ML-r²SCAN shifted to the HSE06 gap gives Ba2Sr3CaMg2Si4O16 (space group P3m1) a direct absorption onset at α = 10 μm⁻¹ of 7.67 eV.
ML-r²SCAN+rVV10 shifted to the HSE06 gap predicts that C₂₄H₂₄CaN₆O₂Se₂ (space group P-1, #2) has a direct absorption onset at α = 10 μm⁻¹ of 3.72 eV.
ML-r²SCAN shifted to the HSE06 gap predicts that Na₃LaMn₃P₄ (space group P2₁/m, #11) has a direct absorption onset at α = 10 μm⁻¹ of 1.94 eV.
ML-r²SCAN shifted to the HSE06 gap gives Cs₃Bi(VO₄)₂ (space group P-3m1, #164) a direct absorption onset at α = 10 μm⁻¹ of 4.69 eV.
ML-r²SCAN shifted to the HSE06 gap predicts that Zr₃PtO₄F₆ (space group Fm-3m, #225) has a direct absorption onset at α = 10 μm⁻¹ of 4.52 eV.
ML-r²SCAN shifted to the HSE06 gap predicts that Ra₆SnO₈ (space group Fm-3m, #225) has a direct absorption onset at α = 10 μm⁻¹ of 4.59 eV.
ML-r²SCAN shifted to the HSE06 gap gives BaP2CO8 (space group R-3m) a direct absorption onset at α = 10 μm⁻¹ of 7.81 eV.
ML-r²SCAN+rVV10 shifted to the HSE06 gap predicts that C₇H₈O₂ (space group P3₁, #144) has a direct absorption onset at α = 10 μm⁻¹ of 5.55 eV.